Within ML-r2SCAN+rVV10 with HSE06 band edges, a film of cubic Li2Se(111) on SiO2(001) [P43212] is found to have an electron barrier from SiO2 into Li2Se of -0.82 eV.
Within ML-r2SCAN+rVV10 with HSE06 band edges, a film of PbFCl-type CaHBr(001) on cubic Lu2O3(110) is found to have an electron barrier from Lu2O3 into CaHBr of -2.02 eV.
P4/nmm CaHBr(001) on P21 Te2O5(100) was studied in ML-r2SCAN+rVV10 with HSE06 band edges, where its electron barrier from Te2O5 into CaHBr equals 3.50 eV.
Within ML-r2SCAN+rVV10 with HSE06 band edges, a film of cubic Sc4C3(110) on rhombohedral CaGa2As2(11-20) is found to have an electron barrier from CaGa2As2 into Sc4C3 of 0.12 eV.
a film of h-YInO3(11-20) on zircon-type YVO4(110), fit 2 was studied in ML-r2SCAN+rVV10 with HSE06 band edges, where its electron barrier from YVO4 into YInO3 equals 0.07 eV.
Within ML-r2SCAN+rVV10 with HSE06 band edges, a film of tetragonal KrF2(101) on chalcopyrite MgGeP2(001) is found to have an electron barrier from MgGeP2 into KrF2 of 0.12 eV.
Within ML-r2SCAN+rVV10 with HSE06 band edges, a film of rhombohedral RbHoO2(10-14) on hexagonal MoS2(0001) (remark: 4f levels left out) is found to have an electron barrier from MoS2 into RbHoO2 of 3.85 eV.
a film of perovskite SrBiO3(011) on orthorhombic BaSiO3(001) was studied in ML-r2SCAN+rVV10 with HSE06 band edges, where its electron barrier from BaSiO3 into SrBiO3 equals -3.24 eV.